## Y8BiSc7O24 in P-1, Sc and Y on each other's sites, charge: 0
ML-DFT-r2SCAN results
energy to exchange two nearby atoms: -0.1 eV

## Ti5Al2Sb3 in Cmm2, Al and Sb on each other's sites, charge: 0
ML-r2SCAN+rVV10 results
energy to exchange two nearby atoms: 0.7 eV

## Pa3Si in P63/mmc, Si and Pa on each other's sites, charge: 0
ML-DFT-r2SCAN results
energy to exchange two nearby atoms: 2.0 eV

## LaPdZr4 in Cmcm, Zr and Pd on each other's sites, charge: 0
ML-DFT-r2SCAN results
energy to exchange two nearby atoms: 1.0 eV